1. SnGe₇S₈ [R3m], Tc substituting for S: ML-HSE06 (remark: further charges may be stable) transition level below conduction band (0/-1) 0.92 eV
2. CaRhZn2 [Cmcm]: ML-r²SCAN elastic constant (C12) 45 GPa
3. Sr₂PSe [R-3m]: ML-r²SCAN cohesive energy 4.02 eV/atom
4. Na₂KBS₃ [P2₁/m]: ML-r2SCAN+rVV10 shifted to the HSE06 gap birefringence at 589 nm 0.227